# Neural-network predictions for possibly hypothetical materials (not calculations)

Formula; Symmetry; System; Method; Remark; Result
amorphous ZnO0.273N0.485; -; -; ML-r2SCAN+rVV10; a learned potential made the glass; formation energy per atom -0.55 eV/atom
monoclinic CeCuSb2; P2_1/m; -; ML-r²SCAN; -; plasma frequency ωp 3.30 eV
hexagonal SrAs(10-10) covered by fcc silver(111); -; -; ML-r2SCAN+rVV10 with HSE06 band edges; this method failed a lab check; electron barrier height -0.02 eV
cubic Au; Fm-3m; single molybdenum impurity atom; ML-r²SCAN; -; enthalpy of solution from the pure element 1.35 eV
trigonal NaInPaBr6; P-31c; -; ML-r2SCAN+rVV10; -; heat of formation -1.50 eV/atom
CuCrF5; C2/c; -; ML-r2SCAN+U; -; modulus of rigidity 37.4 GPa
amorphous Ir0.6Sc0.4O1.8 on 4H-SiC; -; -; ML-r2SCAN with hybrid band edges; "a learned potential made the glass; this method failed a lab check"; electron barrier height 0.15 eV
Pm-3m LaMg(110) on I41/amd Mo2N(001); -; -; ML-r2SCAN+rVV10; this method failed a lab check; ideal work of separation (W_sep) 2.59 J/m2
monoclinic Mg2Cd2Te3Se; P2/m; 300 K; ML-r2SCAN+rVV10; -; kL (no isotope scattering) 3.05 W/(m K)
amorphous Si81C7O12 (1.928 g/cc); -; -; ML-r2SCAN+rVV10; a learned potential made the glass; elastic modulus (E) 80 GPa
tetragonal Ba2PdGe3; I4/mmm; -; ML-r²SCAN; -; plasma frequency ωp 2.70 eV
Y4Si12O5; P-3m1; -; ML-r²SCAN; -; me* 0.51 m₀
W3Tc/a-HfSiO4 interface; -; -; ML-r²SCAN; a learned potential made the glass; work of separation W_sep without relaxation 1.76 J/m2
SiGe(110) contacted by NbCrN; -; -; ML-r2SCAN with HSE06 band edges; this method failed a lab check; electron barrier height 0.65 eV
tetragonal Ag3SiSe4; I-42m; -; ML-r2SCAN+rVV10; -; heat of formation -0.23 eV/atom
cubic lead telluride (111) on top of cubic silicon(100), fit 4; -; -; ML-r2SCAN+rVV10; this method failed a lab check; ideal work of separation (W_sep) 1.03 J/m2
monoclinic Sc2HfYN4; P2/m; -; ML-r²SCAN; -; incompressibility 219 GPa
triclinic Ba8Sr2In; P-1; -; ML-r²SCAN; -; modulus of rigidity 5.8 GPa
β-Ga2O3(100) contacted by VAu2; -; -; ML-r2SCAN with HSE06 band edges; this method failed a lab check; electron barrier height 0.56 eV
Cd(0001) on Sr-ended SrVO3(001) (cubic perovskite structure); -; -; ML-r2SCAN+rVV10; this method failed a lab check; separation work 0.71 J/m2
amorphous (HfO2)0.653(ZrO2)0.311(Al2O3)0.036; -; -; ML-r2SCAN+rVV10; a learned potential made the glass; elastic modulus (E) 148 GPa
Fm-3m HgF2(100) on P42/nmc HfO2(001); -; -; ML-r2SCAN+rVV10 with HSE06 band edges; -; valence-band offset (HgF2 minus HfO2) -0.41 eV
calcium(001)/lanthanum oxychloride (001) (matlockite structure); -; -; ML-r2SCAN+rVV10; this method failed a lab check; separation work 0.37 J/m2
aluminum phosphide (001) contacted by ScRu; -; -; ML-r²SCAN; -; interface energy per unit area -0.22 J/m2
tetragonal LaSc2In2; P4/mbm; -; ML-r²SCAN; -; estimated energy band gap 0.00 eV
amorphous (La2O3)0.371(ZrO2)0.485(Al2O3)0.144; -; -; ML-r2SCAN with HSE06's shift; "a learned potential made the glass; this method failed a lab check"; estimated optical band gap (Tauc) 5.34 eV
tetragonal ScAlAs2; P-4m2; migration of the Al interstitial, ion charge: 3, path: the easiest; ML-r2SCAN on a learned potential's paths; -; migration energy ΔEm 0.76 eV
GaAsO3; R-3c; (10-14) surface; ML-r²SCAN; -; ionization energy 6.34 eV
trigonal MgInMoF6; P-31c; -; ML-r2SCAN+U; -; me* 1.01 m₀
monoclinic Zr3Zn2Co2As4; Pm; -; ML-r²SCAN; -; heat of formation -0.70 eV/atom
RuAl(110) on AlN(10−10) (wurtzite structure); -; -; ML-r2SCAN+rVV10; this method failed a lab check; separation work 2.61 J/m2
monoclinic (N2Li6)Br2·2H2O; P2_1/c; -; ML-HSE; -; estimated energy band gap 5.46 eV